Estimates, from a fitted model

For each compound: ML-estimated volume per atom [Å³]; ML-estimated characteristic Debye temperature [K]; ML-estimated thermal conductivity κ [W/(m K)]; ML-estimated highest zone-centre phonon frequency [cm⁻¹]; ML-estimated bulk modulus [GPa]
Cs3ScF6 [Fm-3m] = 22.2 204 0.90 458 28
BiFe6Lu3Cl4O13 = 14.60 328 3.32 728 90
CsFeSe2O6 = 16.58 245 1.81 868 33
C2SmNi = 12.67 494 14.8 1064 150
InAg3S3 = 21.2 164 0.343 322 45
Cu16PH8S12Cl6 = 16.37 246 0.93 1622 44
YbP2 = 19.12 320 3.91 403 80
Ir3V5 = 13.89 392 11.7 308 260
Na3RbSe2O6 = 15.69 309 1.25 813 32
Na2O5 = 13.54 332 2.09 1162 23
Ca2KH6 = 14.11 466 5.1 1413 31
Ag3Tm2CsS5 = 23.4 221 0.65 317 54
CdDyNaSe3 = 26.0 199 1.22 205 38
Mn4PrB = 14.27 377 3.27 519 110